ML-r2SCAN+rVV10 with HSE06 band edges predicts that a bromine dopant on a selenium site in monoclinic ScSbSe3 [P21/m] (remark: further charges may be stable) has a donor level (+1/0) above Ev of 0.96 eV.
ML-hybrid DFT (HSE06) predicts that a missing phosphorus atom in monoclinic CuP5 [P21] (remark: further charges may be stable) has a donor level (+1/0) above Ev of 0.30 eV.
ML-hybrid DFT (HSE06) predicts that Ti on Zn's site in Zn2TiO4 [Cmmm] (remark: further charges may be stable) has a donor level (+1/0) above Ev of 3.33 eV.
ML-r2SCAN+rVV10 with HSE06 band edges predicts that a fluorine dopant on a sulfur site in tetragonal GeS2 [I41/acd] (remark: further charges may be stable) has a donor level (+1/0) above Ev of 1.71 eV.
ML-r2SCAN with HSE06 band edges gives an aluminum dopant on a zinc site in tetragonal BeZnGe2As4 [I-4] (remark: further charges may be stable) a donor level (+1/0) above Ev of 1.29 eV.
ML-r2SCAN with HSE06 band edges predicts that C on O's site in Al2O3 [C2/m] (remark: further charges may be stable) has a donor level (+1/0) above Ev of 2.27 eV.
ML-DD-RSH-CAM predicts that hydrogen in an interstitial position in monoclinic Y2Mo4O15 [P21/c] (remark: further charges may be stable) has a donor level (+1/0) above Ev of 4.67 eV.
ML-hybrid DFT (HSE06) gives a carbon dopant on an arsenic site in hexagonal LiBaAs [P-6m2] (remark: further charges may be stable) a donor level (+1/0) above Ev of 0.43 eV.
ML-r2SCAN with HSE06 band edges gives N on O's site in Ba3Sc4O9 [R-3m] (remark: further charges may be stable) a donor level (+1/0) above Ev of 1.51 eV.
ML-hybrid DFT (HSE06) predicts that a tungsten dopant on an antimony site in orthorhombic Sr2MgBiSb [Cmc21] (remark: further charges may be stable) has a donor level (+1/0) above Ev of 0.18 eV.
ML-hybrid DFT (HSE06) gives O vacancy in BaSrSc4O8 [P21] (remark: further charges may be stable) a donor level (+1/0) above Ev of 4.08 eV.
ML-hybrid DFT (HSE06) gives interstitial W in BaWN3 [P1] (remark: further charges may be stable) a donor level (+1/0) above Ev of 1.75 eV.
ML-r2SCAN with HSE06 band edges gives S on O's site in Ca3In2Si3O12 [Ia-3d] (remark: further charges may be stable) a donor level (+1/0) above Ev of 1.70 eV.
ML-r2SCAN with HSE06 band edges gives a strontium antisite on the calcium site in orthorhombic Ca2SrO3 [Immm] (remark: further charges may be stable) a donor level (+1/0) above Ev of 0.31 eV.
ML-hybrid DFT (HSE06) gives Bi on Cr's site in Ag2HfO2(CrO4) [P-1] (remark: further charges may be stable) a donor level (+1/0) above Ev of 0.32 eV.
ML-hybrid DFT (HSE06) predicts that a chromium dopant on a copper site in tetragonal Cu2CdSnTe4 [I-42m] (remark: further charges may be stable) has a donor level (+1/0) above Ev of 0.35 eV.
ML-r2SCAN with HSE06 band edges predicts that a vanadium dopant on a magnesium site in tetragonal MgAl2SiN4 [I-42m] (remark: further charges may be stable) has a donor level (+1/0) above Ev of 3.49 eV.
ML-hybrid DFT (HSE06) predicts that a fluorine dopant on an oxygen site in monoclinic Na2Te2Mo2O13 [P21/c] (remark: further charges may be stable) has a donor level (+1/0) above Ev of 3.03 eV.
ML-hybrid DFT (HSE06) gives a tantalum self-interstitial in cubic Na3TaTe4 [P-43m] (remark: further charges may be stable) a donor level (+1/0) above Ev of 1.51 eV.
ML-r2SCAN with HSE06 band edges gives a missing phosphorus atom in tetragonal K2Mg2AsP [P4mm] (remark: further charges may be stable) a donor level (+1/0) above Ev of 1.91 eV.
ML-hybrid DFT (HSE06) gives interstitial Mg in AlN [P63mc] (remark: further charges may be stable) a donor level (+1/0) above Ev of 4.89 eV.
ML-r2SCAN+rVV10 with HSE06 band edges gives a copper self-interstitial in hexagonal Rb5CuAs2 [P63/mmc] (remark: further charges may be stable) a donor level (+1/0) above Ev of 0.83 eV.
ML-r2SCAN+rVV10 with HSE06 band edges gives interstitial S in Sn8Ge4TeSe2S9 [P-1] (remark: further charges may be stable) a donor level (+1/0) above Ev of 0.11 eV.
ML-r2SCAN+rVV10 with HSE06 band edges gives a potassium dopant on a calcium site in orthorhombic Sr2CaP2 [Ibam] (remark: further charges may be stable) a donor level (+1/0) above Ev of 0.08 eV.